According to ML-r2SCAN+rVV10, the (015) surface of CsAs2Se3 [Pnma] has an ionization energy of 4.66 eV.
According to ML-r2SCAN+U, the (001) surface of ScSn3WAuO9 [Cmmm] has an ionization energy of 5.64 eV.